ML estimates for possibly hypothetical materials (not calculations).

## triclinic Rb2TcCl6 (rubidium hexachlorotechnetate) (space group P-1, No. 2)
ML-r²SCAN+U+rVV10 results
electron effective mass: 6.3 m_e

## triclinic K4Rb2AsP2S15 (space group P1, No. 1)
ML-r2SCAN results
electron effective mass: 6.0 m_e